## Cu2ZnSiTe2S2 in Fmm2, No. 42
ML-r²SCAN results
r2SCAN E_g w/o SOC: 0.4 eV